Machine-learning estimates (not first-principles results)

Q: What does ML-r²SCAN give for tetragonal La2PdAu4Ga3 in P-4m2, No. 115?
A: The sunlight absorbed by an opaque piece is 36.3 %.

Q: What does ML-r²SCAN give for tetragonal TiRhAuZn in P4mm, No. 99?
A: The sunlight absorbed by an opaque piece is 40.6 %.

Q: What does ML-r²SCAN give for monoclinic La4RhPtAu2 in P2/m, No. 10?
A: The sunlight absorbed by an opaque piece is 41.8 %.

Q: What does ML-r²SCAN give for monoclinic CoNi3Ir in P21/m, No. 11?
A: The sunlight absorbed by an opaque piece is 30.2 %.

Q: What does ML-r²SCAN give for HfTiN in P3m1?
A: The sunlight absorbed by an opaque piece is 49.7 %.

Q: What does ML-r²SCAN give for orthorhombic CaCu2Al4 in Pnma, No. 62?
A: The sunlight absorbed by an opaque piece is 34.9 %.

Q: What does ML-r²SCAN give for hexagonal SrCa3Al2Bi6Au2O6 in P-6, No. 174?
A: The sunlight absorbed by an opaque piece is 53.1 %.

Task: estimate the ML-r²SCAN result for orthorhombic CuSc3 in Pnma, No. 62.
Answer: sunlight absorbed by an opaque piece 44.4 %

Q: What does ML-r²SCAN give for Y4Hf3TiNO3 in C2/c?
A: The sunlight absorbed by an opaque piece is 51.5 %.

Task: estimate the ML-r²SCAN result for orthorhombic Ti5Ru6Ga in Immm, No. 71.
Answer: sunlight absorbed by an opaque piece 44.5 %

Q: What does ML-r²SCAN give for orthorhombic Ti2NiCo3 in Fddd, No. 70?
A: The sunlight absorbed by an opaque piece is 39.4 %.

Q: What does ML-r²SCAN give for monoclinic HfTi2NbW4 in P2/m, No. 10?
A: The sunlight absorbed by an opaque piece is 36.5 %.

Q: What does ML-r²SCAN give for orthorhombic BaCdAl2Sn in Imm2, No. 44?
A: The sunlight absorbed by an opaque piece is 42.6 %.

Q: What does ML-r²SCAN give for Zr5Ti3Ni2C2N3 in Pmn21?
A: The sunlight absorbed by an opaque piece is 46.8 %.

Task: estimate the ML-r²SCAN result for tetragonal VIr8 in I4/mmm, No. 139.
Answer: sunlight absorbed by an opaque piece 24.6 %

Task: estimate the ML-r²SCAN result for monoclinic Au3GaSb in P21/m, No. 11.
Answer: sunlight absorbed by an opaque piece 31.2 %

Q: What does ML-r²SCAN give for monoclinic Ni9Pt in P2/m, No. 10?
A: The sunlight absorbed by an opaque piece is 26.8 %.

Q: What does ML-r2SCAN+rVV10 give for monoclinic Sr6CuN in C2/m, No. 12?
A: The sunlight absorbed by an opaque piece is 46.9 %.

Task: estimate the ML-r²SCAN result for VPd6Rh2 in Fmmm.
Answer: sunlight absorbed by an opaque piece 24.0 %

Task: estimate the ML-r²SCAN result for monoclinic MgMn4Fe in C2/m, No. 12.
Answer: sunlight absorbed by an opaque piece 41.8 %

Task: estimate the ML-r²SCAN result for Y2Mg2Sc2Se3S3 in P-3m1.
Answer: sunlight absorbed by an opaque piece 56.7 %

Q: What does ML-r²SCAN give for orthorhombic Sc3Lu2Ag3 in Immm, No. 71?
A: The sunlight absorbed by an opaque piece is 42.3 %.

Task: estimate the ML-r²SCAN result for monoclinic YbPd2Mg2 in Pc, No. 7.
Answer: sunlight absorbed by an opaque piece 29.9 %

Q: What does ML-r²SCAN give for SrNi2Au3 in P6/mmm?
A: The sunlight absorbed by an opaque piece is 40.1 %.

Task: estimate the ML-r²SCAN result for Ge3In in Cmcm.
Answer: sunlight absorbed by an opaque piece 43.3 %

Task: estimate the ML-r²SCAN result for CaYRhGa in Amm2.
Answer: sunlight absorbed by an opaque piece 38.3 %

Q: What does ML-r²SCAN give for hexagonal SmNbB4 in P6/mmm, No. 191?
A: The sunlight absorbed by an opaque piece is 43.6 %.

Q: What does ML-r²SCAN give for cubic Nb3Ir2Pt3 in Pm-3m, No. 221?
A: The sunlight absorbed by an opaque piece is 36.8 %.

Task: estimate the ML-r²SCAN result for cubic ScNi4Ir in F-43m, No. 216.
Answer: sunlight absorbed by an opaque piece 34.9 %

Task: estimate the ML-r2SCAN+rVV10 result for trigonal PtIr2Se3 in P-3m1, No. 164.
Answer: sunlight absorbed by an opaque piece 42.9 %

Task: estimate the ML-r²SCAN result for monoclinic Mn2V12InGe in Pm, No. 6.
Answer: sunlight absorbed by an opaque piece 37.9 %

Task: estimate the ML-r²SCAN result for orthorhombic HfTiMo in Amm2, No. 38.
Answer: sunlight absorbed by an opaque piece 37.0 %